InGaP2 (110)–ErBi interface; ML-r²SCAN; specific interface energy γ_i -0.08 J m⁻²
CeHf11O24 (P31); ML-HSE; estimated energy band gap 3.48 eV
In0.125Al0.875As0.0625P0.9375/Al0.5625Ga0.4375P on AlP(001); ML-HSE06 + SOC (remark: this method failed a lab check); valence band offset ΔE_v (positive if lower in Al0.5625Ga0.4375P) -0.07 eV
BaCo(PO4)2 (R-3); ML-r2SCAN+U and HSE06; static dielectric constant 11.1
Ga2AsSb (001)–Zr3Cu4Si2 interface; ML-r²SCAN; specific interface energy γ_i 0.37 J m⁻²
YPdZn (P6_3mc, hexagonal); ML-r²SCAN; estimated energy band gap 0.00 eV
LaCd2Sb2 (Cmcm, orthorhombic); ML-r²SCAN; estimated energy band gap 0.00 eV
Be2Si2C3 (I-4m2, tetragonal); ML-r²SCAN; estimated energy band gap 1.02 eV